Learned estimates of DFT results

AgMn on amorphous ZrO2 with 2 O/nm² between them by ML-r²SCAN (remark: a learned potential made the glass; this method failed a lab check) -> gate electrode EWF 4.32 eV
Ca2PdPt2 [Pm] by ML-r²SCAN -> E_f -0.87 eV/atom